Provenance: each value below was estimated by a machine-learned model emulating the named method, and none was calculated or measured. Some random noise has been added.

The ML-r²SCAN value of the segregation energy per atom (most stable interface position minus a position inside the semiconductor) for a single N interstitial at an interface site in the ZrB12/Si(110) stack (remark: an idealized interface) is -1.82 eV.
In this work, the dopant segregation energy for the Ni2Ga3/Si(100) interface with substitutional Al (remark: an idealized interface) at the ML-r²SCAN level is about -1.5 eV.
For an extra Mn atom between lattice sites in the interfacial region of RhSn2/Si(111) (remark: an idealized interface), the ML-r²SCAN segregation energy per atom (most stable interface position minus a position inside the semiconductor) is about -1.5 eV.
[ML-r²SCAN] The segregation energy (final minus initial energy as the dopant leaves the semiconductor interior for the best interface site) for the Li_i defect at the interface of Si(111) with an overlayer of Yb3Ge5 (AlB2 type with ordered vacancies) (remark: an idealized interface) is 0.2 eV.
Note that the ML-r²SCAN segregation energy per atom (most stable interface position minus a position inside the semiconductor) for Ag at an interstitial site at the interface of Ni2Si on SiGe(100) (remark: an idealized interface) is about -2.55 eV.
Within the ML-r²SCAN approximation, the dopant segregation energy (positive if the dopant prefers the semiconductor interior to every interface site) for an interstitial Fe atom at the plane of contact between Ag3Sn and Si(100) (remark: an idealized interface) takes the value about -1.3 eV.
Density functional theory with ML-r²SCAN puts the solute segregation energy (energy with the dopant at its preferred interface site less that with it in the semiconductor) for one S atom in an interstitial position at the interface of Si(110) with an overlayer of PdSi (remark: an idealized interface) at -2.7 eV.
For a system consisting of substitutional Se at the interface that SiGe(100) forms with a-Ti0.6Zn0.4O1.6 (remark: an idealized interface; a learned potential made the glass), the ML-r²SCAN segregation energy (minimum dopant energy over interface sites minus its energy within the semiconductor) is about -1.12 eV.
